Estimated by a model fitted to DFT

Within ML-estimated hybrid DFT (HSE06), the oxygen-tungsten pair (O(i)–W(Hf)) in HfO2 (Pca2_1, no. 29) is found to have an Eb (Fermi level in the middle of the gap, positive means attraction) of 1.11 eV.

Within ML-hybrid DFT (HSE06), the iron-chlorine pair (Fe(i)–Cl(i)) in diamond cubic Si (remark: shallow levels aren't counted) is found to have a trap level Et − Ev (+/0) of 0.98 eV.

A vanadium interstitial paired with carbon incorporated on the zirconium sublattice in O4SiZr (I4_1/amd, no. 141) was studied in ML-predicted hybrid DFT (HSE06), where its Eb ((C(Zr)-vanadium(i))^{-} from C(Zr)^{2-} + vanadium(i)^{+}, positive means attraction) equals 4.53 eV.

Within ML-hybrid DFT (HSE06), the chlorine-boron pair (Cl(N)–B(N)) in h-BN (remark: shallow levels aren't counted) is found to have a trap level Et − Ev (-/2-) of 5.33 eV.

Within ML-DFT (r2SCAN), diffusion of zinc-site zirconium via zinc vacancies in SeZn (F-43m, no. 216) (zinc-blende, q = 0) is found to have a migration barrier of 1.59 eV.

The oxygen-lithium pair (O(i)–Li(Ga)) in zinc-blende GaP (F-43m, no. 216) was studied in ML-hybrid DFT (HSE06), where its Eb ((Li(Ga)-O(i))^{2-} from Li(Ga)^{2-} + O(i)^{0}, positive means attraction) equals 0.4 eV.

The tellurium-lithium pair (Te(O)–Li(Be)) in wurtzite BeO (P6_3mc, no. 186) was studied in ML-predicted hybrid DFT (HSE06) (remark: shallow levels aren't counted), where its trap level Et − Ev (+/0) equals 2.6 eV.

Within ML-estimated hybrid DFT (HSE06), the sulfur-fluorine pair (S(C)–F(C)) in 4H-CSi is found to have an Eb (Fermi level at the conduction band minimum, positive means attraction) of 1.66 eV.